Machine-learning estimates, not calculations

{"formula": "diamond cubic Si", "sg": "Fd-3m", "case": "As occupying one Si site with B at a site normally held by Si as its nearest neighbour", "xc": "estimated HSE06", "binding energy of the complex formed via As_Si(+1) + B_Si(-1) → As_Si–B_Si(0) [eV]": 0.37}
{"formula": "zinc-blende GaP", "sg": "F-43m", "case": "carbon replacing a phosphorus atom paired with antimony substituting for gallium", "xc": "ML-estimated HSE06", "E_B (neutral) [eV]": 1.47}
{"formula": "2H-WS2", "sg": "P63/mmc", "case": "interstitial F immediately neighbouring an interstitial C atom", "xc": "ML-predicted HSE06", "neutral binding energy [eV]": 1.94}
{"formula": "θ-Al2O3", "case": "complex of substitutional Sn on the Al sublattice and a missing Al atom", "xc": "estimated HSE06", "binding energy with the Fermi level at the conduction band's bottom [eV]": -0.62}